Estimates, from a fitted model

ML-estimated bandgap [electron volts]:
Tl₀.₉₄Rb₀.₀₆Br: 2.85
CsTb₉(Mg₂Se₉)₂: 2.10
Na₃TlF₆: 5.27
Rb₂.₉₈Cs₀.₀₂Sb₂Br₉: 2.45
KNb₃Se₈: 0.74
Sr2Ni0.97Mg0.03WO6: 3.19
RbBiTe2: 0.58
CrNb₀.₉₇Sb₀.₀₃O₄: 2.43
SrHfB₂O₆: 6.29
CuSb0.1In0.9Te2: 0.97
La₂GeSO₄: 3.51
H₆NCl₃: 6.65
Ce3Nb3In4O18: 2.52
Cu1.81Ni0.19O: 2.41
K₃LaAs₁₂S₁₈F₆: 2.35
Cs₃KHgSe₄HO₀.₅: 1.73
NaCuBO₃ (P6̄, No. 174): 2.33
P21/c NSb(SeO4)2: 3.62